Properties predicted by machine learning for materials that may not exist

Q: What does ML-DFT-HSE06 give for a (130)-oriented surface of Cs$_4$PoO$_5$ [I4] (from the bulk band edges)?
A: The E$_{vac}$ − E$_{VBM}$ is 4.0 eV.

Task: estimate the ML-r²SCAN+rVV10 result for Mo$_2$BiLa$_4$N$_2$ [C2/m].
Answer: free-carrier plasma frequency 2.5 eV

Q: What does ML-DFT-r2SCAN give for palladium monotelluride/zinc oxide (000$\bar{1}$)?
A: The interfacial energy is 1.1 J/m².

Q: What does ML-r²SCAN+rVV10 give for Mg4MnSe5 [Cm] (remark: without LO-TO splitting)?
A: The top zone-centre optical mode is 307 cm^-1.

Q: What does ML-DFT-HSE06 give for Zr$_{11}$HgMg$_{12}$O$_{36}$ [P1]?
A: The predicted energy gap is 2.3 eV.

Task: estimate the ML-DFT-r2SCAN result for CaFeAgP [P4/nmm].
Answer: free-carrier plasma frequency 2.8 eV

Task: estimate the ML-DFT-r2SCAN result for Y$_2$Mg$_2$Sb$_{17}$Rh [I4/mmm].
Answer: ΔH$_f$ -0.2 eV/atom

Q: What does ML-DFT-r2SCAN give for VCr$_3$N$_4$ [Cmc2$_1$]?
A: The modulus of rigidity (G) is 189 GPa.

Q: What does ML-DFT-HSE06 give for C$_{14}$H$_{17}$N$_3$ [P$\bar{1}$]?
A: The predicted energy gap is 3.6 eV.

Task: estimate the ML-DFT-r2SCAN result for largely disordered Sr$_3$Ir on top of a-HfO$_2$ (remark: a learned potential made the glass; this method failed a lab check).
Answer: effective workfunction Φ$_{eff}$ 3.3 eV

Q: What does ML-DFT-HSE06 give for Ca2NH [Fd-3m]?
A: The predicted energy gap is 2.8 eV.

Task: estimate the ML-HSE06 with spin–orbit coupling result for the interface of Cd$_{0.375}$Hg$_{0.625}$Se with Mg$_{0.3125}$Hg$_{0.6875}$Se, coherently strained to (001)-oriented Zn$_{0.1875}$Cd$_{0.8125}$Se (remark: this method failed a lab check).
Answer: band offset CBM(Hg$_{0.6875}$Mg$_{0.3125}$Se) − CBM(Hg$_{0.625}$Cd$_{0.375}$Se) 0.2 eV

Task: estimate the ML model of a dielectric-dependent hybrid with spin–orbit coupling result for the interface of potassium tantalate with YLu$_{0.5}$Sc$_{0.5}$O$_3$, coherently strained to (001)-oriented PbZrO$_3$ (remark: this method failed a lab check).
Answer: band offset CBM(YSc$_{0.5}$Lu$_{0.5}$O$_3$) − CBM(KTaO$_3$) 2.9 eV

Task: estimate the ML-DFT-r2SCAN result for BaIn4O8 [R-3m].
Answer: free-carrier plasma frequency 1.2 eV

Q: What does ML-r²SCAN with HSE06's shift give for amorphous La63Mo19Ca18 oxide (remark: a learned potential made the glass; this method failed a lab check)?
A: The predicted band gap energy by the Tauc method is 4.0 eV.

Q: What does ML-DFT-r2SCAN give for ScThC$_2$ [R$\bar{3}$m]?
A: The predicted energy gap is 0.0 eV.